# ML estimates (not first-principles results)

[ML-r2SCAN] KSrGa2Si2 [No. 164]: imaginary permittivity ε″ at 633 nm = 7.6
[ML-r2SCAN] Ba5Mg9Zn2Ag2 [No. 115]: imaginary permittivity ε″ at 633 nm = 11.9
[ML-r2SCAN] Zr4TeAs [Pmmn]: imaginary permittivity ε″ at 633 nm = 21.2
[ML-r2SCAN] TbYCd2Pd4 [No. 38]: imaginary permittivity ε″ at 633 nm = 11.4
[ML-r2SCAN] Ta3Al3Ni2Ir3Ru [P-3m1]: imaginary permittivity ε″ at 633 nm = 16.5
[ML-r2SCAN] Y4MgTe3Pt4 [P-6m2]: imaginary permittivity ε″ at 633 nm = 10.7
[ML-r2SCAN] Rh3YS4 [No. 223]: imaginary permittivity ε″ at 633 nm = 13.6
[ML-r2SCAN] Zr3SmRhAuAl3 [No. 174]: imaginary permittivity ε″ at 633 nm = 22.9
[ML-r2SCAN] PtW2Mo8 [No. 12]: imaginary permittivity ε″ at 633 nm = 32.1
[ML-r2SCAN+rVV10] Ag2HgSnTe2S2 [Fmm2]: imaginary permittivity ε″ at 633 nm = 5.2
[ML-r2SCAN] SrAl2SnSi [No. 156]: imaginary permittivity ε″ at 633 nm = 11.8
[ML-r2SCAN] MoRh2Cu [No. 10]: imaginary permittivity ε″ at 633 nm = 37.2
[ML-r2SCAN] Ir2Si5 [No. 15]: imaginary permittivity ε″ at 633 nm = 11.8
[ML-r2SCAN] Rh9Al2As [P4/mmm]: imaginary permittivity ε″ at 633 nm = 36.1
[ML-r2SCAN] RuSc4N3 [P63/mmc]: imaginary permittivity ε″ at 633 nm = 10.0
[ML-r2SCAN] V8C2N [No. 12]: imaginary permittivity ε″ at 633 nm = 27.3
[ML-r2SCAN] Sc2TeS [No. 194]: imaginary permittivity ε″ at 633 nm = 9.9
[ML-r2SCAN] La3Sc2Ir2 [No. 12]: imaginary permittivity ε″ at 633 nm = 16.1
[ML-r2SCAN] Sc8Ga3SbTe4 [R-3m]: imaginary permittivity ε″ at 633 nm = 12.2
[ML-r2SCAN] NaLaY3Cu5 [R-3m]: imaginary permittivity ε″ at 633 nm = 8.4
[ML-r2SCAN+rVV10] Sn3SbAs2 [No. 42]: imaginary permittivity ε″ at 633 nm = 34.4
[ML-r2SCAN] La5Al9Cd2Au2 [P-3]: imaginary permittivity ε″ at 633 nm = 26.5
[ML-r2SCAN] Pd4Fe3 [No. 191]: imaginary permittivity ε″ at 633 nm = 25.0
[ML-r2SCAN] VZn14AuO4 [No. 115]: imaginary permittivity ε″ at 633 nm = 24.0
[ML-r2SCAN] CaHo2Te3 [No. 164]: imaginary permittivity ε″ at 633 nm = 3.0
[ML-r2SCAN] Ti2SiW3 [No. 123]: imaginary permittivity ε″ at 633 nm = 25.0
[ML-r2SCAN+rVV10] La5Zn4Sb [No. 87]: imaginary permittivity ε″ at 633 nm = 20.0
[ML-r2SCAN] ScTa12VCo5Cu5 [No. 71]: imaginary permittivity ε″ at 633 nm = 26.0
[ML-r2SCAN] RuAl2 [No. 189]: imaginary permittivity ε″ at 633 nm = 17.7
[ML-r2SCAN] PdRh2 [No. 12]: imaginary permittivity ε″ at 633 nm = 28.3
[ML-r2SCAN] ScPd2Rh3 [No. 15]: imaginary permittivity ε″ at 633 nm = 27.5
[ML-r2SCAN] Li5Re4Al [No. 123]: imaginary permittivity ε″ at 633 nm = 18.1